rhombohedral Cu3SnTe2Se2 in R3m, rhombohedral; ML-r²SCAN+rVV10; imaginary part of the interband dielectric function at 2 eV: 5.8
tetragonal Mg4Ni15Ag in P4/mmm, tetragonal; ML-r2SCAN meta-GGA; imaginary part of the interband dielectric function at 2 eV: 18
cubic Sr4Mg3Sc6C3N12 in Im-3m, cubic; ML-r2SCAN meta-GGA; imaginary part of the interband dielectric function at 2 eV: 2.1
Sr2TiCu in R3m; ML-r²SCAN+rVV10; imaginary part of the interband dielectric function at 2 eV: 10